Estimated by a model fitted to DFT

Crystal & Case & Method & Remark & Transition level above valence band (+1/0) [eV] \\
\hline
polar orthorhombic HfO2 & Li_i interstitial beside interstitial Cr & ML-predicted HSE06 & shallow levels aren't counted & 4.76 \\